A fitted model's guesses for materials that may not exist:

## SrCa8N6 (space group C2/m), (10-1) surface
ML-DFT-r2SCAN results
E_surf: 0.74 J m⁻²

## Fe6Co5Si (space group Imm2), (100) surface
ML-r2SCAN+rVV10 results
E_surf: 2.81 J m⁻²